Compound & Symmetry & Theory & Remark & Result \\
\hline
Os(0001) on Ta2C(01−11) (anti-CdI2 structure) & - & ML-r²SCAN+rVV10 & this method failed a lab check & work of interfacial separation per unit area 4.91 J m⁻² \\
a-Zr0.8Y0.2O1.9/Si gate stack & - & ML-r²SCAN with hybrid band edges & a learned potential made the glass; this method failed a lab check & conduction band offset (Zr0.8Y0.2O1.9 relative to Si) 1.25 eV \\
Tb2Sc2SiSBr4 & R-3m & ML-PBEsol & - & compression modulus 26.4 GPa \\
MgAlRhO4 & Imma & ML-r²SCAN & - & optical dielectric constant 4.41 \\